Estimates, from a fitted model

compound | ML-estimated highest optical phonon frequency [cm-1]
Rb2PtBr6 238
Hf0.01Zr0.99GeO4 806
ZnO12Cl2Au4 922
HoSeI 200
KCuGa2 258
I2O7 910
Li2RuSe3 331
EuInCl5 288
C2ErS7V 1164
Li4CO4 1460
LaSiNbO6 1047
PAgHgO4 1038
Rb2MoCl6 355
Rb9GaSi3Sb2As6 457
YbSn2Ru2 255
Bi0.1Sb1.9Te3 162